Properties predicted by machine learning (not calculations):

HfSiO4 (101) covered by Pb (001) by ML-r2SCAN+rVV10 with HSE06 band edges → electron barrier 3.6 eV
K(110) on Ta2O5(111) (B-type pentoxide structure) by ML-r2SCAN+rVV10 with HSE06 band edges → electron barrier 0.3 eV
TiN(001) on LaGaO3(120) (orthorhombic perovskite structure) by ML-r2SCAN+rVV10 with HSE06 band edges → electron barrier 1.4 eV
AlF3 (10−10) covered by V (110) by ML-r2SCAN+rVV10 with HSE06 band edges → electron barrier 3.5 eV
SrO-terminated SrTiO3 (001) covered by TiN (001) by ML-r2SCAN+rVV10 with HSE06 band edges → electron barrier 0.1 eV
Sb2O3 (100) covered by Nb (110) by ML-r2SCAN+rVV10 with HSE06 band edges → electron barrier 1.0 eV
Pt(001) on BaO(110) (rock salt structure) by ML-r2SCAN+rVV10 with HSE06 band edges → electron barrier 1.3 eV
MgO (001) covered by AgMg (110) by ML-r2SCAN+rVV10 with HSE06 band edges → electron barrier 3.1 eV
LiYF4 (101) covered by Rh (111) by ML-r2SCAN+rVV10 with HSE06 band edges → electron barrier 4.6 eV
CeO2 (111) covered by Cr (110) by ML-r2SCAN+rVV10 with HSE06 band edges → electron barrier 0.6 eV
CdF2 (111) covered by La (001) by ML-r2SCAN+rVV10 with HSE06 band edges → electron barrier 0.0 eV
MgWO4 (010) covered by CuAu (101) by ML-r2SCAN+rVV10 with HSE06 band edges → electron barrier 1.2 eV